Zn2AlO2N [Cmc21], interstitial H by ML-r²SCAN with HSE06 band edges (remark: further charges may be stable) -> (0/+1) charge transition level below the CBM 0.0 eV
AlLiSi2O6 [C2/c], substitutional scandium impurity at the lithium site (Sc_Li) by ML-DFT-HSE06 (remark: further charges may be stable) -> (0/+1) charge transition level below the CBM 1.4 eV